Estimated by a model fitted to DFT

the I4/m Nb$_5$Te$_4$ (110)/Fm$\bar{3}$m YPo (100) interface was studied in ML-r²SCAN+rVV10, where its work of separation equals 0.56 J/m². Within ML-r²SCAN+rVV10, I41/amd Sn(110) on Fm-3m PaAs(100) is found to have a work of separation of 1.36 J/m². Within ML-r²SCAN+rVV10, the P6$_3$/mcm Zr$_5$Ge$_3$ (0001)/Im$\bar{3}$m Ta (100) interface is found to have a work of separation of 3.47 J/m². Within ML-r²SCAN+rVV10, the Fm$\bar{3}$m Co$_2$MnAl (100)/Fm$\bar{3}$m Rb$_2$S (110) interface (remark: this method failed a lab check: work of separation) is found to have a work of separation of 0.91 J/m². Within ML-r²SCAN+rVV10, the P6$_2$22 NbSi$_2$ (0001)/Im$\bar{3}$m Li (111) interface is found to have a work of separation of 2.17 J/m². Within ML-r²SCAN+rVV10, the Pm$\bar{3}$m Ti$_3$AlN (100)/Ccce AuSn$_4$ (010) interface is found to have a work of separation of 2.24 J/m². Within ML-r²SCAN+rVV10, La (001) bonded to HfSi$_2$ (101) (C49 structure) (remark: this method has passed no lab check, and failed one on pairs that react) is found to have a work of separation of 2.51 J/m². Within ML-r²SCAN+rVV10, the P4$_2$/mnm IrO$_2$ (100)/Cmcm ScSi (010) interface is found to have a work of separation of 4.21 J/m².